formula, symmetry, theory, E_b (hole polaron) [meV]
Cs₂AgNbSe₄, #70, ML-r2SCAN+rVV10 and r2SCAN, 53
Ra₃CaPdO₆, #167, ML-DFT (r2SCAN), 172
AgC₁₂N₂H₈Cl, #5, ML-r2SCAN+rVV10 and r2SCAN, 42
Mg₆Mn₂GeO₁₀, #2, ML-r2SCAN+rVV10 and r2SCAN, 380